Surrogate-model predictions

Crystal	System	Functional	Remark	Result
4H-SiC	complex of a C self-interstitial and a Na dopant on a C site	estimated HSE06 hybrid DFT	-	binding energy (positive if they attract) (Na_C(+1) + C_i(+1) → Na_C–C_i(+2)) 3.39 eV
m-HfO2	complex of a Mn interstitial defect and an O-on-Hf antisite	estimated HSE06 hybrid DFT	shallow levels aren't counted	transition level above valence band (0/-1) 3.36 eV
corundum (Al2O3)	complex of a N dopant on an O site and a Fe dopant on an Al site	surrogate HSE06 hybrid DFT	-	binding energy (positive if they attract) (Fe_Al(0) + N_O(-1) → Fe_Al–N_O(-1)) 0.48 eV